Estimates, from a fitted model

For each compound: ML-estimated band gap [eV]; ML-estimated tensile modulus [GPa]; ML-estimated bulk modulus [gigapascals]; ML-estimated atomic volume Ω [Å³ per atom]; ML-estimated rigidity modulus [GPa]
SrFe3O4 = 1.1, 144, 110, 12.4, 55
Ba8Nd3MnAl9O27 = 4.4, 117, 100, 15.6, 46.3
Ag3LaAs1.8P0.2 = 0.29, 83, 80, 21, 32.1
CuPdTeO6 = 1.4, 144, 130, 11.2, 54
Tm4Ge3S6O6 = 3.2, 101, 90, 17.5, 38.5
SrLiTa2FeF15 = 3.4, 53, 46, 13.8, 21.3
Sb2S2.7O0.3 = 1.7, 40.1, 27, 24, 17.0
RbCrS2 = 1.8, 89, 61, 21, 36.1
Li3NdAs2 (#164) = 0.9, 101, 53, 18.4, 44.3
Na2P4PbO12 = 5.0, 69, 49, 13.1, 28.7
Sb2Se2.14S0.86 = 1.3, 36.4, 29, 26, 15.0
Gd3Mg0.5Si0.92Ge0.08S7 = 2.8, 83, 71, 21, 32.4
La2VSrO6 = 1.0, 135, 110, 14.2, 51
Na2CuP4H6Br6O4 = 2.4, 16.7, 13, 19.4, 6.4
Al6Ba3P4O22 = 7.2, 104, 71, 13.6, 41.2
MgO0.01Te0.99 = 3.5, 33.4, 40, 32, 12.4
Ga0.6B0.4As = 1.6, 151, 90, 18.8, 64
Ca2TiMoO6 = 0.78, 212, 170, 11.5, 82
CsZnWO6 = 3.6, 55, 42, 17.1, 20.9
KTmSe2 (#166) = 3.2, 64, 41, 28, 26.0
P-3m1 Cs3Bi0.33Sb1.67Br9 = 2.5, 18.3, 13, 38, 7.3
Mg0.5Mn0.5SiN2 = 3.8, 249, 180, 10.8, 100
PHI4 = 2.3, 13.5, 9, 35, 5.3
TmP2BiO8 = 4.4, 119, 90, 12.9, 48.5